Surrogate-model predictions for known or invented materials (not first-principles results):

FeAu5 (space group P6/mmm), (30-31) facet by ML-DFT-r2SCAN => surface energy per unit area 0.95 J m⁻²
Mo on a ZnO(10-10) substrate by ML-DFT-r2SCAN => areal energy density of the interface 1.42 J m⁻²
InGaP (31.25% In)–ZnSe heterointerface grown on GaAs(110) by ML-HSE06 with spin–orbit coupling (remark: this method failed a lab check) => CBO (ZnSe relative to In0.3125Ga0.6875P) -0.11 eV
MgZn2MnS4 (space group I-42m) by ML-DFT-r2SCAN => κ_L (avg., isotopically pure, 300 K, r2SCAN-BTE) 16.9 W/m·K
L10 NbIr(110) on antiperovskite Ti3AlC(100) by ML-r2SCAN+rVV10 (remark: this method failed a lab check) => interfacial work of separation 4.44 J m⁻²
CuScRb2P2 (space group P-4m2) by ML-r2SCAN+rVV10 => electron effective mass m* 0.72 m_0
Be2CdO3 (space group C2/c) by ML-r2SCAN+rVV10 => shear modulus μ 73 GPa
ScPd3 on a CdTe(001) substrate by ML-DFT-r2SCAN => areal energy density of the interface 0.45 J m⁻²
Cu9Al2Dy4Cs3S15 (space group Pc), temperature: 300 by ML-DFT-r2SCAN => κ_L (avg., isotopically pure, 300 K, r2SCAN-BTE) 0.60 W/m·K
Si0.6Mg0.4O1.16P0.29 on a GaN substrate by ML-r2SCAN with hybrid band edges (remark: a learned potential made the glass; this method failed a lab check) => conduction-edge offset (Si0.6Mg0.4O1.16P0.29 relative to GaN) 3.19 eV
K6F (space group I4/mmm) by ML-DFT-r2SCAN => predicted band gap 0.00 eV
W5Si3 on Si(001), with segregated As by ML-r2SCAN with HSE06 band edges (remark: this method failed a lab check) => Schottky barrier Φ_n 0.48 eV